β-(InₓGa₁₋ₓ)₂O₃ (x = 0.125)/β-(AlₓGa₁₋ₓ)₂O₃ (x = 0.75) heterostructure, (2̄01) orientation, at the in-plane lattice constant of β-Al₀.₂₅Ga₁.₇₅O₃ / an ML model of a dielectric-dependent hybrid + spin-orbit coupling (remark: this method failed a lab check) / valence band offset of the first layer with respect to the second layer 0.52 eV
YTe in contact with AlN(0001̄) / ML-r2SCAN / interface energy per unit area 1.31 J/m2